formula  symmetry  system  functional  remark  result
Sr(111) on top of C-terminated antiperovskite-type Ti3AlC(001)  -  -  ML-r²SCAN+rVV10  this method failed a lab check  work of interfacial separation per unit area 1.61 J/m2
Ce4Si3S12  R3c, rhombohedral  -  ML-G0W0 with spin-orbit coupling  -  estimated E_gap 2.80 eV
β-Ga1.75In0.25O3–β-AlGaO3 heterointerface on β-In2O3(−201)  -  -  an ML model of a dielectric-dependent hybrid with spin–orbit coupling  this method failed a lab check  VBM of β-In0.25Ga1.75O3 relative to β-AlGaO3 0.15 eV
Bi3InS6  Cmc21  (110) surface  ML-r²SCAN+rVV10  -  IP 5.99 eV